According to an ML model of a learned potential, glassy Ge₀.₄Te₀.₃₉Ga₀.₁₄As₀.₀₇ has a density of 5.2 g/cm³.

At the ML model of a learned potential level, glassy Te₀.₅₆Ge₀.₂₆Si₀.₁₈ shows a density of 4.8 g/cm³.

According to an ML model of a learned potential, amorphous Si₂₈.₅Y₃Ta₂O₆₆.₅ has a density of 2.7 g/cm³.

According to an ML model of a learned potential, amorphous Ge24Si28S48 has a density of 2.4 g/cm³.

At the ML model of a learned potential level, amorphous Si56Sc44 oxide shows a density of 2.8 g/cm³.

At the ML model of a learned potential level, glassy Te₀.₈₇Ge₀.₁₃Ox shows a density of 4.6 g/cm³.

According to an ML model of a learned potential, amorphous Al44Si20Ti19La17 oxide has a density of 3.7 g/cm³.

At the ML model of a learned potential level, amorphous As21Ga12Se67 shows a density of 4.4 g/cm³.

At the ML model of a learned potential level, glassy Mg₀.₄₈Ta₀.₂₄Al₀.₁₇Si₀.₁₁O₁.₅₅ shows a density of 4.6 g/cm³.

At the ML model of a learned potential level, glassy Te₀.₆₄As₀.₃₆ shows a density of 5.5 g/cm³.

According to an ML model of a learned potential, glassy silicon scandium titanium oxynitride (Sc/(Si+Sc+Ti) = 0.31, Ti/(Si+Sc+Ti) = 0.13, N/(N+O) = 0.19) has a density of 3.0 g/cm³.

At the ML model of a learned potential level, amorphous Y65As35 oxide shows a density of 4.7 g/cm³.

According to an ML model of a learned potential, glassy Se₀.₅₄Te₀.₂₄Si₀.₁₁Sb₀.₁₁ has a density of 4.5 g/cm³.

At the ML model of a learned potential level, glassy Al₀.₄Sc₀.₃₁Si₀.₂₉O₁.₆₅ shows a density of 3.0 g/cm³.

According to an ML model of a learned potential, glassy Te₀.₅₁Si₀.₂₃Sb₀.₁₄Se₀.₁₂ has a density of 4.5 g/cm³.

According to an ML model of a learned potential, glassy Te₀.₅₂As₀.₁₉Se₀.₁₈Ge₀.₁₁ has a density of 5.1 g/cm³.